# Properties predicted by machine learning for possibly hypothetical materials (not calculations)

SnCd2SiAs4 (I-4), Sn on the Cd site (SnCd), in the growth that favours it most
functional: ML-r2SCAN with HSE06 band edges
remark: further charges may be stable
formation energy at the VBM for charge state 0: 1.25 eV

MgK4I6 (R-3c)
functional: ML-r2SCAN+rVV10
DOS effective mass m_d* of the conduction band: 0.34 mₑ

In0.3125Al0.3125Ga0.375As0.5Sb0.5–AlAs1−xSbx (x = 0.75) heterointerface, coherently strained to (001)-oriented GaAs0.125Sb0.875
functional: ML-HSE06 + spin-orbit coupling
estimated E_g(In0.3125Al0.3125Ga0.375As0.5Sb0.5): 0.84 eV

Rb4HCl3 (P1)
functional: ML-r2SCAN+rVV10
E_coh: 2.94 eV/atom

RaVOF4 (Pca21)
functional: ML-r2SCAN+U shifted to the HSE06 gap
direct absorption edge (α = 1 μm⁻¹): 3.70 eV

S2SbP2 (P4/mbm)
functional: ML-r2SCAN+rVV10
450 nm reflectance: 43.1 %

BiSCl (Pnma)
functional: ML-r2SCAN+rVV10
highest phonon frequency ω_max: 308 1/cm

Zn2BeMg2BaTe6 (P-6m2), (11-24) surface plane, from the bulk band edges
functional: ML-DFT-HSE06
CBM depth below vacuum: 3.19 eV

PtRuF7 (P21/c)
functional: ML-r2SCAN+rVV10
B/G: 2.01

amorphous Zr–Al–Hf–La–O–N (16.5 at.% Zr, 8.6 at.% Al, 8.3 at.% Hf, 2.5 at.% La, 59.6 at.% O and 4.5 at.% N)
functional: ML-r2SCAN+rVV10
remark: a learned potential made the glass
average cation CN: 6.01

Zn2NaCs3Cl8 (P-3m1)
functional: ML-r2SCAN + spin-orbit coupling
CB spin-splitting coefficient α: 0.0000 eV Å

ZrNi6Si2 (P4/mmm)
functional: ML-DFT-r2SCAN
imaginary part of the dielectric constant at a wavelength of 633 nm: 19.9